Surrogate-model predictions

formula  functional  remark  work of separation [J/m²]
ZrGeO4(112) (I41/a)/AgAlTe2(101) (I-42d) stack  estimated r2SCAN+rVV10  -  0.74
HfIr3(111) (Pm-3m)/K2SiF6(111) (Fm-3m) stack  estimated r2SCAN+rVV10  this method failed a lab check: work of separation  0.6